# Surrogate-model predictions for possibly hypothetical materials

Crystal	Space group	Case	Functional	Remark	Result
cubic ZnCa3S4	#215	Nd_Ca defect, defect formation energy minimized over growth conditions	ML-r2SCAN+rVV10 with HSE06 band edges	further charges may be stable	formation energy ΔEf with the Fermi level at the center of the bandgap 0.00 eV
triclinic FeLiP3O9	#1	Cl_O defect, defect formation energy minimized over growth conditions	ML-r2SCAN with HSE06 band edges	further charges may be stable	formation energy ΔEf with the Fermi level at the center of the bandgap 2.24 eV
tetragonal ordered Ba0.75Sr0.25TiO3	#107	Ga_Ti defect	an ML model of the study of a defect (r2SCAN, against HSE06's band edges, with one trapped carrier's self-interaction removed)	further charges may be stable	E_form (mid-gap Fermi level, growth conditions favoring the defect) 0.03 eV
orthorhombic FeYO3	#62	Cl_O defect, defect formation energy minimized over growth conditions	ML-r2SCAN with HSE06 band edges	further charges may be stable	formation energy ΔEf with the Fermi level at the center of the bandgap 1.91 eV
rhombohedral Sr2PoO	#166	Zr_Po defect, defect formation energy minimized over growth conditions	ML-r2SCAN with HSE06 band edges	further charges may be stable	formation energy ΔEf with the Fermi level at the center of the bandgap 2.76 eV
rhombohedral SrZr4P6O24	#148	Dy_Sr defect, defect formation energy minimized over growth conditions	ML-r2SCAN with HSE06 band edges	further charges may be stable	formation energy ΔEf with the Fermi level at the center of the bandgap 0.97 eV
rhombohedral Ba3As2O8	#166	N_O defect, defect formation energy minimized over growth conditions	ML-r2SCAN with HSE06 band edges	further charges may be stable	formation energy ΔEf with the Fermi level at the center of the bandgap 2.75 eV
cubic SrTe	#225	V_Sr defect, defect formation energy minimized over growth conditions	ML-r2SCAN+rVV10 with HSE06 band edges	further charges may be stable	formation energy ΔEf with the Fermi level at the center of the bandgap 1.14 eV
Y2TeO2	Immm	interstitial H	an ML model of the study of a defect (r2SCAN+rVV10, against HSE06's band edges)	further charges may be stable	E_form (mid-gap Fermi level, growth conditions favoring the defect) 1.28 eV
monoclinic BiBa6Sb2P	#14	H_i defect	an ML model of the study of a defect (r2SCAN+rVV10, against HSE06's band edges)	further charges may be stable	E_form (mid-gap Fermi level, growth conditions favoring the defect) 0.61 eV
cubic PbTe	#225	Tl_Pb defect, defect formation energy minimized over growth conditions	ML-r2SCAN+rVV10 with HSE06 band edges	further charges may be stable	formation energy ΔEf with the Fermi level at the center of the bandgap -0.12 eV
trigonal HfSe2	#164	Ge_Se defect, defect formation energy minimized over growth conditions	ML-r2SCAN+rVV10 with HSE06 band edges	further charges may be stable	formation energy ΔEf with the Fermi level at the center of the bandgap 2.21 eV
orthorhombic CrHgO4	#31	Cr_Hg defect, defect formation energy minimized over growth conditions	ML-r2SCAN with HSE06 band edges	further charges may be stable	formation energy ΔEf with the Fermi level at the center of the bandgap 0.75 eV
orthorhombic AlY3S6	#36	V_Al defect, defect formation energy minimized over growth conditions	ML-r2SCAN+rVV10 with HSE06 band edges	further charges may be stable	formation energy ΔEf with the Fermi level at the center of the bandgap 1.74 eV
tetragonal ordered CuIn0.5Ga0.5S2	#82	V_S defect	an ML model of the study of a defect (r2SCAN, against HSE06's band edges)	further charges may be stable	E_form (mid-gap Fermi level, growth conditions favoring the defect) 1.32 eV
triclinic HfNiH13C6S4	#2	V_C defect, defect formation energy minimized over growth conditions	ML-r2SCAN+rVV10 with HSE06 band edges	further charges may be stable	formation energy ΔEf with the Fermi level at the center of the bandgap 1.35 eV
Mg2BrCl3	R-3m	Se on Br's site, in the growth that favours it most	ML-r2SCAN+rVV10 with HSE06 band edges	further charges may be stable	formation energy ΔEf with the Fermi level at the center of the bandgap 0.99 eV
tetragonal C15H18O3	#82	V_H defect, defect formation energy minimized over growth conditions	ML-r2SCAN with HSE06 band edges	further charges may be stable	formation energy ΔEf with the Fermi level at the center of the bandgap 1.81 eV
La2O3	Pccn	Pm on La's site, in the growth that favours it most	ML-r2SCAN with HSE06 band edges	further charges may be stable	formation energy ΔEf with the Fermi level at the center of the bandgap 0.17 eV
cubic SrSe	#225	Rh_Se defect, defect formation energy minimized over growth conditions	ML-r2SCAN+rVV10 with HSE06 band edges	further charges may be stable	formation energy ΔEf with the Fermi level at the center of the bandgap 1.80 eV
BiGaTeO6	P312	Er on Bi's site, in the growth that favours it most	ML-r2SCAN with HSE06 band edges	further charges may be stable	formation energy ΔEf with the Fermi level at the center of the bandgap 0.39 eV
monoclinic WLu2O6	#13	Zn_i defect, defect formation energy minimized over growth conditions	ML-r2SCAN with HSE06 band edges	further charges may be stable	formation energy ΔEf with the Fermi level at the center of the bandgap 0.27 eV
Ca5Si2N6	C2/m	Al on Si's site, in the growth that favours it most	ML-r2SCAN with HSE06 band edges	further charges may be stable	formation energy ΔEf with the Fermi level at the center of the bandgap -0.07 eV
rhombohedral HfNa2O3	#148	F_O defect, defect formation energy minimized over growth conditions	ML-r2SCAN with HSE06 band edges	further charges may be stable	formation energy ΔEf with the Fermi level at the center of the bandgap -0.60 eV